{"formula": "hafnium oxide", "sg": "C2/c", "case": "(110) facet", "xc": "ML-r²SCAN", "surface energy [J/m²]": 1.2}
{"formula": "Fm-3m SrF2(110) on P-3m1 AgYS2(10-12), fit 2", "xc": "ML-r2SCAN+rVV10 with HSE06 band edges", "valence offset (film less substrate) [eV]": -4.9}